## Ba2MgSb2 (Ibam)
ML-HSE06 hybrid DFT results
ion-clamped dielectric constant: 8.5